We used a machine-learned model to estimate what the named method would give for every value below; these are not calculations or measurements. Some random noise has been added.

If you need the interfacial segregation energy (energy at the preferred interface site, taking the semiconductor interior as zero) for an interstitial Zn atom at the boundary between Si(110) and a film of Ta5B6 (relaxed from COD 1511648) (remark: an idealized interface), ML-predicted r2SCAN gives -1.9 eV.
Evaluating the interface segregation energy (lowest-energy interface site minus semiconductor bulk site) for PtGa2 on SiGe(110) with In on the Si sublattice at the interface (remark: an idealized interface) with ML-predicted r2SCAN gives about -1.6 eV.
Using ML-predicted r2SCAN, we find that the best-site segregation energy for the NiP3/Si(110) interface with an extra C atom between lattice sites (remark: an idealized interface) is -2.03 eV.
At the ML-predicted r2SCAN level, the segregation energy (negative when the best interface site is more stable than a site inside the semiconductor) for a single P atom replacing Si at the boundary between Si(111) and a film of CuZn (remark: an idealized interface) is about -0.8 eV.
Turning to Bi on a host lattice site at the interface that Ge(110) forms with IrGe (remark: an idealized interface), the ML-predicted r2SCAN energy of segregation (dopant at the optimal interface site minus dopant in the semiconductor) amounts to about -1.68 eV.
The ML-predicted r2SCAN functional places the bulk-to-interface segregation energy for one P atom in place of a host Si atom in the interfacial region of Ta2Si/Si(001) (remark: an idealized interface) at about -1.1 eV.
The ML-predicted r2SCAN prediction for the segregation energy per atom (most stable interface position minus a position inside the semiconductor) of Rh2Ge on Si(001) with B on a host lattice site at the interface (remark: an idealized interface) is -0.1 eV.
Evaluating the segregation energy per dopant atom for the Ta_i defect at the interface between Sc2Pt (relaxed from COD 2106085) and Si(001) (remark: an idealized interface) with ML-predicted r2SCAN gives -2.24 eV.
Question: For one C atom in place of a host Si atom at an interface site in the BaGe6/Si(001) stack (remark: an idealized interface), what is the dopant segregation energy in ML-predicted r2SCAN? Answer: -0.9 eV.
Estimated bulk-to-interface segregation energy for Ti on Si(001) with the Al-on-Si substitution at the interface (remark: an idealized interface) (ML-predicted r2SCAN): -1.23 eV.
At the ML-predicted r2SCAN level, the dopant segregation energy for a single Sb atom replacing Si at the interface between WB (relaxed from COD 9008954) and Si(001) (remark: an idealized interface) is -0.8 eV.
